Machine-learning estimates, not calculations

crystal & functional & remark & W_sep [J m⁻²] \\
\hline
TiIr3(111) on a Re(0001) substrate & surrogate r2SCAN+rVV10 & - & 6.4 \\
Pm-3m PdCu3(100) on Fm-3m SnTe(100) & surrogate r2SCAN+rVV10 & this method failed a lab check: work of separation & 1.77 \\
WSi2(001) on an InGaAs2(001) [zincblende (100)] substrate & surrogate r2SCAN+rVV10 & this method failed a lab check: work of separation & 1.43 \\
ZrOS(110) on a BaO(100) substrate & surrogate r2SCAN+rVV10 & - & 0.95 \\
BaNbO3(110) on a Cu2ZnGeSe4(101) substrate & surrogate r2SCAN+rVV10 & this method failed a lab check: work of separation & 1.29 \\
P-6m2 WC(10-10) on F-43m InSb(100) & surrogate r2SCAN+rVV10 & this method failed a lab check: work of separation & 1.95 \\
Hf3Al3C5(0001) on a PaIr3(100) substrate & surrogate r2SCAN+rVV10 & - & 4.63 \\
P4/nmm LaCuOS(102) on F-43m SiGe(110) & surrogate r2SCAN+rVV10 & - & 1.54 \\
NbB(111) covered by Ru(0001) & surrogate r2SCAN+rVV10 & this method has passed no lab check, and failed one on pairs that react & 5.29 \\
Cmc21 MoP2(021) on P63/mmc Ru2B3(10-12) & surrogate r2SCAN+rVV10 & - & 2.93 \\
Li(110) on a Nb3Ge(100) substrate & surrogate r2SCAN+rVV10 & - & 2.07 \\
SnO2(100) on an AgBr(110) substrate & surrogate r2SCAN+rVV10 & - & 0.77 \\